According to ML-r2SCAN+rVV10, Cu$_{2}$CdK$_{2}$Se$_{5}$ [Cm] has a vibrational free energy (100 K) of 15.4 meV/atom.
According to ML-r2SCAN+U, LaCrCO$_{6}$ [P$\bar{3}$1c] has a vibrational free energy (100 K) of 86.8 meV/atom.
According to ML-r2SCAN+rVV10, Mg$_{2}$Sn$_{3}$Hg$_{2}$Te$_{8}$ [P1] has a vibrational free energy (100 K) of 7.9 meV/atom.
According to ML-r2SCAN+U, PbCoF4 [I4/mcm] has a vibrational free energy (100 K) of 34.5 meV/atom.
According to ML-r2SCAN, TiNb(VO$_{4}$)$_{3}$ [R3c] has a vibrational free energy (100 K) of 71.6 meV/atom.
According to ML-r2SCAN, MgIrF6 [Ibam] has a vibrational free energy (100 K) of 54.3 meV/atom.
According to ML-r2SCAN, Ca$_{11}$IrRu$_{3}$O$_{24}$ [P321] has a vibrational free energy (100 K) of 60.9 meV/atom.
At the ML-r2SCAN+U level, Li$_{2}$Fe$_{2}$CoBi$_{2}$As$_{2}$O$_{13}$ [Pmm2] shows a vibrational free energy (100 K) of 65.3 meV/atom.
At the ML-r2SCAN+rVV10 level, LaP$_{2}$O$_{6}$F [P$\bar{1}$] shows a vibrational free energy (100 K) of 87.2 meV/atom.
At the ML-r2SCAN+rVV10 level, LiCr$_{6}$CoPdS$_{12}$ [R$\bar{3}$] shows a vibrational free energy (100 K) of 43.4 meV/atom.
According to ML-r2SCAN, NiMo$_{3}$ [R$\bar{3}$m] has a vibrational free energy (100 K) of 33.7 meV/atom.
At the ML-r2SCAN level, Zn3Co5Ir3PdW3 [Pn-3m] shows a vibrational free energy (100 K) of 28.3 meV/atom.